Values estimated by a neural network for known or invented materials (not simulated directly).

ML-r²SCAN+rVV10 with HSE06 band edges run on R-3 Zn2SiO4(11-20) contacted by Fm-3m Co2MnSn(110) (remark: this method failed a lab check) finished: Ec − EF at the interface = 1.72 eV
ML-r²SCAN+rVV10 with HSE06 band edges run on Pm-3m NbIr3(100) on Pmc21 AlGaN2(010) [wurtzite (10-10)] (remark: this method failed a lab check) finished: Ec − EF at the interface = 2.09 eV
ML-r²SCAN+rVV10 with HSE06 band edges run on F-43m ScPdSb(110) contacted by Im-3m W(110) (remark: this method failed a lab check) finished: Ec − EF at the interface = 0.33 eV
ML-r²SCAN+rVV10 with HSE06 band edges run on P63/mmc K3Bi(0001) contacted by Fd-3m PrPt2(100) (remark: this method failed a lab check; 4f levels left out) finished: Ec − EF at the interface = -0.47 eV
ML-r²SCAN+rVV10 with HSE06 band edges run on F-43m ScPtSb(100) contacted by I4/mmm In(101) (remark: this method failed a lab check) finished: Ec − EF at the interface = 0.84 eV
ML-r²SCAN+rVV10 with HSE06 band edges run on R-3c AlF3(11-20) contacted by P63/mmc Ti2AlN(0001) (remark: this method failed a lab check) finished: Ec − EF at the interface = 2.87 eV
ML-r²SCAN+rVV10 with HSE06 band edges run on I-42m Cu2HgSiTe4(001) contacted by Im-3m W(100) (remark: this method failed a lab check) finished: Ec − EF at the interface = 0.46 eV
ML-r²SCAN+rVV10 with HSE06 band edges run on I4/mcm Ta2B(101) on R-3m GaGeTe(0001) (remark: this method failed a lab check) finished: Ec − EF at the interface = 0.53 eV